Estimates, from a fitted model

Columns: ML-estimated highest optical phonon frequency [cm⁻¹]; ML-estimated modulus of rigidity [GPa]; ML-estimated Young's modulus [GPa]
MnH6Si4N6O3 | 2491 36 91
CaReH9 | 2088 21 50
Cd3AsClSe4 | 286 14 37.6
Pr4Zn2SnO10 | 678 54 142
NaFeAsHO5 | 1733 38 99
TiAsS | 368 72 171
In0.13Ga0.87P | 381 50 125
Ga2O5 | 969 55 144
Cs3Sb7Te9Se4 | 194 11 28.9
Sr3Mn3Sb8O26 | 788 66 165
EuGa2N2 | 548 77 186
NaCl6O | 719 4.5 11.7
Ba0.5Sr0.5Mn2Sb2 | 210 22 54
V4SiS8 | 526 45 109
Ge0.9In0.1 | 265 36 89
NbTlGe3O9 | 987 35 90